About these data: all values are estimated by a machine-learned model of the named method and are neither calculated nor measured. Some random noise has been added.

[surrogate HSE06] The pairing energy (isolated neutral defects minus neutral pair, positive if bound) for the nearest-neighbour pair of Cu occupying one Zr site and Pd occupying one Zr site in zircon, ZrSiO4 is 1.4 eV.
Surrogate HSE06 predicts the binding energy (drop in energy from two distant neutral defects to one neutral pair) for the nearest-neighbour configuration of Sn at a site normally held by Ge and a single W interstitial in Ge to be 0.1 eV.
Surrogate HSE06 | SiGe, ordered as zinc blende (the real alloy is random) containing a single P atom replacing Si and one P atom in place of a host Si atom as nearest neighbours | pair dissociation energy (energy needed to split the neutral pair into isolated neutral defects) | 0.7 eV
The dopant segregation energy (positive if the dopant prefers the semiconductor interior to every interface site) obtained with surrogate r2SCAN for the F_i defect placed at the amorphous Sc2O3-on-Si3Ge(001) interface (remark: an idealized interface; a learned potential made the glass) is about -1.8 eV.
If surrogate HSE06 is used for rutile TiO2 with the Zn_i defect sitting right next to S on the O sublattice (remark: all defects neutral), the resulting binding energy is about 0.39 eV.
If you need the binding energy (cost of moving the two defects far apart, all species neutral) for rhombohedral LaAlO3 in which a vacancy left by a missing Al atom has captured a single H interstitial, surrogate HSE06 gives 5.7 eV.
